According to ML-DFT (r2SCAN), the (112̄2) face of SnCo₃Zr₂ in P6₃/mmc, #194 has a work function of 3.94 eV. According to ML-r2SCAN+rVV10, the (101) face of SnSbAs in P4/nmm, #129 has a work function of 4.53 eV. At the ML-DFT-PBEsol level, the (100) face of ZnNbTi₂ in P4₂/n, #86 shows a work function of 3.89 eV. According to ML-DFT (r2SCAN), the (012) face of Ta₈Cu₃S₂₄ in Pm, #6 has a work function of 5.69 eV. At the ML-DFT (r2SCAN) level, the (102) face of Rh₂ScTa in P4/mmm, #123 shows a work function of 4.10 eV. At the ML-DFT (r2SCAN) level, the (111) surface of Co2GaAl in Fm-3m shows a work function of 4.49 eV. According to ML-r2SCAN+D4, the (110) face of Ni₅SbS₂ in I4/mmm, #139 has a work function of 4.80 eV. At the ML-DFT (r2SCAN) level, the (001) face of GeB₃Pt₇ in P2₁/m, #11 shows a work function of 5.06 eV.